{"compound": "(100)-oriented Ca3BCNCl2 surface", "space_group": "Pnma", "system": "from the bulk band edges", "method": "ML-hybrid DFT (HSE06)", "VBM depth below vacuum [eV]": 5.0}
{"compound": "(001)-oriented Sr2GeO4 surface", "space_group": "I4/mmm", "system": "from the bulk band edges", "method": "ML-r²SCAN+U", "VBM depth below vacuum [eV]": 4.1}
{"compound": "(001)-oriented CdS4O9 surface", "space_group": "P21", "system": "from the bulk band edges", "method": "ML-hybrid DFT (HSE06)", "VBM depth below vacuum [eV]": 8.4}
{"compound": "(010)-oriented AgTa3O8 surface", "space_group": "C2/c", "system": "from the bulk band edges", "method": "ML-DFT (r2SCAN)", "VBM depth below vacuum [eV]": 6.8}
{"compound": "SrBr2", "space_group": "Pnma", "system": "(103) surface, from the bulk band edges", "method": "ML-hybrid DFT (HSE06)", "VBM depth below vacuum [eV]": 7.7}
{"compound": "(10-10)-oriented LaZn3P3 surface", "space_group": "P63/mmc", "system": "from the bulk band edges", "method": "ML-DFT (r2SCAN)", "VBM depth below vacuum [eV]": 4.3}
{"compound": "Ag2TiSrO4", "space_group": "Pc", "system": "(010) surface, from the bulk band edges", "method": "ML-hybrid DFT (HSE06)", "VBM depth below vacuum [eV]": 6.2}
{"compound": "(100)-oriented ScCrI6 surface", "space_group": "Fm-3m", "system": "from the bulk band edges", "method": "ML-r²SCAN+U", "VBM depth below vacuum [eV]": 6.4}
{"compound": "MgCrMoF8", "space_group": "P1", "system": "(112) surface, from the bulk band edges", "method": "ML-r²SCAN+U", "VBM depth below vacuum [eV]": 7.2}
{"compound": "ZnInAsS", "space_group": "R3m", "system": "(11-20) surface, from the bulk band edges", "method": "ML-DFT (r2SCAN)", "VBM depth below vacuum [eV]": 5.0}
{"compound": "(11-20)-oriented Si8C8H3 surface", "space_group": "P63", "system": "from the bulk band edges", "method": "ML-hybrid DFT (HSE06)", "VBM depth below vacuum [eV]": 6.2}
{"compound": "(110)-oriented CuCd2AlTe4 surface", "space_group": "I-42m", "system": "from the bulk band edges", "method": "ML-hybrid DFT (HSE06)", "VBM depth below vacuum [eV]": 5.5}